Approximate values from a learned model for real and hypothetical materials (not first-principles results):

formula & theory & remark & result \\
\hline
film of a-BLaO$_3$ on Ge & ML-r2SCAN with hybrid band edges & a learned potential made the glass; this method failed a lab check & E$_c$(BLaO$_3$) - E$_c$(Ge) 3.45 eV \\
film of a-Ta$_{0.8}$Ti$_{0.2}$Ba$_{1.6}$ on GaN & ML-r2SCAN with hybrid band edges & a learned potential made the glass; this method failed a lab check & E$_c$(Ta$_{0.8}$Ti$_{0.2}$Ba$_{1.6}$) - E$_c$(GaN) 0.71 eV \\
amorphous Si0.8Ga0.2O1.38N0.35 on Si & ML-r2SCAN with hybrid band edges & a learned potential made the glass; this method failed a lab check & E$_c$(Si$_{0.8}$Ga$_{0.2}$O$_{1.38}$N$_{0.35}$) - E$_c$(Si) 1.93 eV \\
amorphous Mg0.8Si0.2O1.2 on GaSb & ML-r2SCAN with hybrid band edges & a learned potential made the glass; this method failed a lab check & E$_c$(Mg$_{0.8}$Si$_{0.2}$O$_{1.2}$) - E$_c$(GaSb) 2.39 eV \\
film of a-AlNbO$_4$ on AlGaAs$_2$ & ML-r2SCAN with hybrid band edges & a learned potential made the glass; this method failed a lab check & E$_c$(AlNbO$_4$) - E$_c$(AlGaAs$_2$) 0.26 eV \\
amorphous Be0.7Ta0.3O1.45 on GaN & ML-r2SCAN with hybrid band edges & a learned potential made the glass; this method failed a lab check & E$_c$(Be$_{0.7}$Ta$_{0.3}$O$_{1.45}$) - E$_c$(GaN) 1.92 eV \\
film of a-Zr$_{0.9}$Be$_{0.1}$O$_{1.9}$ on Si & ML-r2SCAN with hybrid band edges & a learned potential made the glass; this method failed a lab check & E$_c$(Zr$_{0.9}$Be$_{0.1}$O$_{1.9}$) - E$_c$(Si) 1.16 eV \\
film of a-Zr$_{0.9}$P$_{0.1}$O$_{1.19}$N$_{0.51}$ on GaN & ML-r2SCAN with hybrid band edges & a learned potential made the glass; this method failed a lab check & E$_c$(Zr$_{0.9}$P$_{0.1}$O$_{1.19}$N$_{0.51}$) - E$_c$(GaN) 0.85 eV \\